Properties predicted by machine learning for possibly hypothetical materials (not simulated directly).

crystal	space group	case	functional	lattice thermal conductivity of a polycrystal with 100 nm grains [W/mK]
MgMoNi2O6	Fm-3m, cubic	300 K	ML-DFT-r2SCAN	5
PdSe3Si	C2/m, monoclinic	300 K	ML-r2SCAN+rVV10	6
POF3 (phosphoryl fluoride)	P-1, triclinic	300 K	ML-r2SCAN+rVV10	1.4
PbFCl-type barium hydride bromide	-	300 K	ML-DFT-r2SCAN	2.5
Al3As4La	P-43m, cubic	300 K	ML-r2SCAN+rVV10	5
Cl8InTaTl2	P2/m, monoclinic	300 K	ML-r2SCAN+rVV10	0.37
As2Ni4Sb2Ti3	I-42m, tetragonal	300 K	ML-DFT-r2SCAN	6
HfF4 (hafnium tetrafluoride)	P2_1/c, monoclinic	300 K	ML-DFT-r2SCAN	3.3
AcBO3	Pnma, orthorhombic	300 K	ML-DFT-r2SCAN	2.6
Fe3S8Ta2	Pbam, orthorhombic	300 K	ML-r2SCAN+rVV10	6
Ag2CrKS8	P1, triclinic	300 K	ML-DFT-r2SCAN	0.6
Ga2MnO4	Fddd, orthorhombic	300 K	ML-r2SCAN+rVV10	5